Estimates, from a fitted model

Columns: ML-estimated Debye temperature θ_D [K]; ML-estimated enthalpy of formation [eV per atom]; ML-estimated heat conductivity [W/(m K)]
Nd0.5Ho0.5 is 170 -0.07 10.5
Ce3Mg4 is 220 -0.13 5.2
SnFe2Se3 is 220 -0.37 1.80
LuCoP is 330 -1.13 5.3
La0.75Ce0.25Cu0.4Te2 is 200 -1.36 0.75
CaCo2Te3As4 is 260 -0.48 1.82
Li4RuH6 is 550 -0.44 2.93
SrNi5Sb3 is 290 -0.44 14.0
ZrCu2Si2 is 450 -0.52 23.8
Nb3Ge7 is 470 -0.36 15.0
CaPt is 230 -0.86 92
ScNiAs is 430 -1.06 5.4
TaSiPd is 340 -0.63 9.7
CaIrGe1.95Sn0.05 is 260 -0.65 7.5
Fm-3m Ni54O23Sb23 is 260 -0.63 16.4
Fe0.58Ni0.42As is 370 -0.27 6.4
YAuSb is 230 -0.88 1.95
Fddd LiSiRh is 390 -0.69 18.7
Cd5NaP5Si is 270 -0.32 1.68
TeZnSb is 200 -0.29 2.77
TlAlS2 is 200 -1.02 1.05
LaRu4Ge4 is 350 -0.53 5.6
CeIrPO is 280 -2.16 3.83
DyGe2Sb is 260 -0.57 13.2